Neural-network predictions (not simulated directly):

ML-r²SCAN+rVV10 gives the NiPS₃ bilayer (remark: this method failed a lab check) a work of adhesion (Wad) of 0.276 J m-2.
ML-r²SCAN+rVV10 gives bilayer CaPSe3 (remark: this method failed a lab check) a work of adhesion (Wad) of 0.215 J m-2.
ML-r²SCAN+rVV10 gives bilayer Nb2GaTe4 (remark: this method failed a lab check) a work of adhesion (Wad) of 0.348 J m-2.
ML-r²SCAN+rVV10 predicts that the CuI(OH) bilayer (remark: this method failed a lab check) has a work of adhesion (Wad) of 0.347 J m-2.
ML-r²SCAN+rVV10 predicts that the TaMn₂Br₃ bilayer (remark: this method failed a lab check) has a work of adhesion (Wad) of 0.255 J m-2.
ML-r²SCAN+rVV10 predicts that the TlSiTe₃ bilayer (remark: this method failed a lab check) has a work of adhesion (Wad) of 0.307 J m-2.
ML-r²SCAN+rVV10 gives the MgAsSe₃ bilayer (remark: this method failed a lab check) a work of adhesion (Wad) of 0.242 J m-2.
ML-r²SCAN+rVV10 gives bilayer Nb3TeI7 (remark: this method failed a lab check) a work of adhesion (Wad) of 0.259 J m-2.
ML-r²SCAN+rVV10 gives bilayer HfTeS4 (remark: this method failed a lab check) a work of adhesion (Wad) of 0.256 J m-2.
ML-r²SCAN+rVV10 predicts that the Ga₂Te₅ bilayer (remark: this method failed a lab check) has a work of adhesion (Wad) of 0.280 J m-2.
ML-r²SCAN+rVV10 gives bilayer Bi (remark: this method failed a lab check) a work of adhesion (Wad) of 0.374 J m-2.
ML-r²SCAN+rVV10 gives the PbBi₂Te₂S₂ bilayer (remark: this method failed a lab check) a work of adhesion (Wad) of 0.291 J m-2.
ML-r²SCAN+rVV10 predicts that the In₂AsTe₂ bilayer (remark: this method failed a lab check) has a work of adhesion (Wad) of 0.278 J m-2.
ML-r²SCAN+rVV10 predicts that the NaTaCl₆ bilayer (remark: this method failed a lab check) has a work of adhesion (Wad) of 0.217 J m-2.
ML-r²SCAN+rVV10 gives the Cl₃Te₄ bilayer (remark: this method failed a lab check) a work of adhesion (Wad) of 0.297 J m-2.
ML-r²SCAN+rVV10 predicts that bilayer GaGeSe (remark: this method failed a lab check) has a work of adhesion (Wad) of 0.251 J m-2.